Estimates for ideal, clean interfaces

orthorhombic Ag$_{2}$O$_{3}$ (010)/cubic BaO (100) stack
functional: ML-predicted r²SCAN+rVV10
work of separation W$_{sep}$: 1.4 J/m²

hexagonal Nb$_{2}$AlC (0001)/cubic ZrW$_{2}$ (111) stack
functional: ML-predicted r²SCAN+rVV10
work of separation W$_{sep}$: 6.4 J/m²

tetragonal ZnF$_{2}$ (100)/tetragonal AlGaAs$_{2}$ (112) [zincblende (110)] stack
functional: ML-predicted r²SCAN+rVV10
work of separation W$_{sep}$: 1.2 J/m²

trigonal ZrS$_{2}$ (0001)/cubic ZrO$_{2}$ (111) stack
functional: ML-predicted r²SCAN+rVV10
work of separation W$_{sep}$: 0.5 J/m²

P-3m1 ZrTe2(0001) on Pnma PtSi(101)
functional: ML-predicted r²SCAN+rVV10
work of separation W$_{sep}$: 0.8 J/m²

cubic VN (100)/trigonal Ge$_{2}$As$_{2}$Te$_{5}$ (0001) stack
functional: ML-predicted r²SCAN+rVV10
remark: this method failed a lab check: work of separation
work of separation W$_{sep}$: 0.7 J/m²

tetragonal CuAl$_{2}$ (101)/monoclinic Nb$_{6}$C$_{5}$ (021) stack
functional: ML-predicted r²SCAN+rVV10
work of separation W$_{sep}$: 3.2 J/m²

orthorhombic YGe$_{3}$ (010)/cubic ZrMo$_{2}$ (111) stack
functional: ML-predicted r²SCAN+rVV10
work of separation W$_{sep}$: 4.4 J/m²

cubic Al (100)/trigonal TiTe$_{2}$ (0001) stack
functional: ML-predicted r²SCAN+rVV10
work of separation W$_{sep}$: 0.5 J/m²

Ni(111) on NiGe(011) (MnP structure)
functional: ML-predicted r²SCAN+rVV10
remark: this method has passed no lab check, and failed one on pairs that react
work of separation W$_{sep}$: 3.1 J/m²

orthorhombic HfGe$_{2}$ (010)/trigonal Ho$_{2}$O$_{2}$Se (01-11) stack
functional: ML-predicted r²SCAN+rVV10
remark: this method failed a lab check: work of separation
work of separation W$_{sep}$: 1.6 J/m²

cubic YPd$_{3}$ (110)/hexagonal MoN (10-10) stack
functional: ML-predicted r²SCAN+rVV10
work of separation W$_{sep}$: 3 J/m²

rhombohedral PdCoO$_{2}$ (01-12)/cubic BaSe (100) stack
functional: ML-predicted r²SCAN+rVV10
remark: this method failed a lab check: work of separation
work of separation W$_{sep}$: 0.8 J/m²

P63/mcm Zr5Ge3(0001) on P6/mmm TiB2(0001)
functional: ML-predicted r²SCAN+rVV10
work of separation W$_{sep}$: 4.8 J/m²

hexagonal ScTe (10-10)/cubic LaH$_{2}$ (111) stack
functional: ML-predicted r²SCAN+rVV10
work of separation W$_{sep}$: 0.9 J/m²

cubic Ti$_{3}$AlN (110)/cubic NdZn (110) stack
functional: ML-predicted r²SCAN+rVV10
work of separation W$_{sep}$: 2.9 J/m²